Estimated by a model fitted to DFT

HfZrO4 in #7, Al_Hf–Cd_Hf pair, an ordered alloy
functional: surrogate HSE06 hybrid DFT
remark: shallow levels aren't counted
transition level above valence band (-1/-3): 1.69 eV

α-Al2O3, Te_O–Na_i pair
functional: ML-estimated HSE06 hybrid DFT
remark: shallow levels aren't counted
transition level above valence band (+4/+3): 0.37 eV

zinc-blende SiC, Se_C–H_i pair
functional: estimated HSE06 hybrid DFT
remark: shallow levels aren't counted
transition level above valence band (+3/+1): 0.62 eV

monoclinic ZrO2 in P21/c, vacancy of O next to interstitial K
functional: ML-HSE06 hybrid DFT
remark: shallow levels aren't counted
transition level above valence band (+1/0): 4.61 eV

monoclinic HfO2, Al_Hf–Te_O pair
functional: ML-predicted HSE06 hybrid DFT
remark: shallow levels aren't counted
transition level above valence band (+3/+1): 1.86 eV

rutile SnO2 in P42/mnm, As on O's site next to F on O's site
functional: ML-HSE06 hybrid DFT
remark: shallow levels aren't counted
transition level above valence band (+2/+1): 1.42 eV

β-Si3N4 in P63/m, Na on Si's site next to Te on N's site
functional: surrogate HSE06 hybrid DFT
remark: shallow levels aren't counted
transition level above valence band (0/-2): 2.59 eV

h-BN in #194, F_N–H_i pair
functional: ML-estimated HSE06 hybrid DFT
remark: shallow levels aren't counted
transition level above valence band (+1/0): 4.21 eV

zinc-blende SiGe in #216, Sr_Ge–Zn_Ge pair, an ordered alloy
functional: ML-HSE06 hybrid DFT
remark: shallow levels aren't counted
transition level above valence band (+1/0): 0.02 eV

hexagonal GaN, Ba_Ga–Ga_i pair
functional: ML-predicted HSE06 hybrid DFT
remark: shallow levels aren't counted
transition level above valence band (+2/0): 2.85 eV

molybdenite (MoS2) in #194, Re_Mo–Ti_Mo pair
functional: ML-predicted HSE06 hybrid DFT
remark: shallow levels aren't counted
transition level above valence band (0/-1): 0.21 eV

wurtzite BeO in #186, As_O–W_Be pair
functional: ML-estimated HSE06 hybrid DFT
remark: shallow levels aren't counted
transition level above valence band (+5/+4): 0.41 eV